Surrogate-model predictions

- P2$_{1}$/m MoTe$_{2}$(001) covered by R$\bar{3}$m SrSn$_{2}$As$_{2}$(0001): estimated r2SCAN+rVV10 ideal work of separation 0.34 J/m²